These calculated values have been blurred a little, so none is exact

{"compound": "o-hafnium dioxide", "space_group": "Pca21, orthorhombic", "system": "N on the O site neighboring N on the O site", "method": "approximate DFT-HSE06", "transition level above valence band (+2/+1) [eV]": 1.57}
{"compound": "4H-silicon carbide", "space_group": "P63mc, hexagonal", "system": "B on the C site neighboring Sc on the Si site", "method": "approximate DFT-HSE06", "remark": "B_C–Sc_Si can rearrange into a lower defect", "transition level above valence band (-1/-2) [eV]": 2.39}